Output of a DFT surrogate (not calculations).

Crystal, Space group, Functional, Mean acoustic wave velocity [km/s]
silver indium sulfide (Ag₂InS₃), "Fdd2, orthorhombic", ML-r²SCAN, 1.7
La₆RuIr₂Au intermetallic, "R3, rhombohedral", ML-r²SCAN, 1.6
As1 Cu1 Ir1 O8 Si2 Y2, "P4/mmm, tetragonal", ML-r²SCAN, 3.6
Rh3MoF9, Cc, ML-r2SCAN+U, 2.1
Mg₂AlIn₂Ni₃ intermetallic, "P-3m1, trigonal", ML-r²SCAN, 3.1
YZrAgGa, F-43m, ML-r²SCAN, 2.4
In18 P1 S5, "P4/mmm, tetragonal", ML-r²SCAN, 1.6
aluminum vanadium indium sulfide (Al₂V₁₈InS₇), "C2/c, monoclinic", ML-r²SCAN, 4.2
AcMg₃Au intermetallic, "P2₁/m, monoclinic", ML-r²SCAN, 1.8
zirconium titanium palladium antimonide (Zr₂TiPd₄Sb₄), "Pm, monoclinic", ML-r²SCAN, 2.5
dysprosium lutetium oxide (Dy₃LuO₆), "Ia-3, cubic", ML-r²SCAN, 3.1
barium indium nickel antimonide (Ba₂In₃NiSb₄), "P-4m2, tetragonal", ML-r²SCAN, 1.7
indium magnesium tantalum oxide (In₂MgTaO₆), "P2₁/c, monoclinic", ML-r²SCAN, 3.5
O1 Sc4 Se3, "Pm-3m, cubic", ML-r²SCAN, 3.6
O11 Se2 V2, "C2/c, monoclinic", ML-r²SCAN, 3.0
yttrium bismuth sulfide (Y₅Bi₄S), "Immm, orthorhombic", ML-r2SCAN+rVV10, 2.6